Properties predicted by machine learning (not calculations).

ML-DFT (r2SCAN) gives tetragonal YHf2Zr4TiRu6 (space group No. 123) an ω_p,min of 3.40 eV. ML-r2SCAN shifted to the HSE06 gap predicts that triclinic Li6Al2P2Se9S (space group No. 2) has a direct optical absorption onset E_onset at 1 μm⁻¹ of 3.27 eV. ML-DFT (r2SCAN) predicts that Zr8GaGe7Pd8 (space group Cm) has a Fermi velocity v_F (rms) of 2.69 ×10⁵ m/s. ML-DFT (r2SCAN) predicts that monoclinic Pd2Ni3Nb2 (space group No. 12) has an interband imaginary permittivity ε″ at 1.25 eV of 36.1.